Properties predicted by machine learning for known or invented materials (not first-principles results).

Q: What does ML-r²SCAN give for the (10-14) facet of Ga4YLa3O12 in R3c?
A: The ionization potential is 6.18 eV.

Q: What does ML-r²SCAN give for the (0001) surface of SrCaMg2Zn2Sb4 in P312?
A: The ionization potential is 4.22 eV.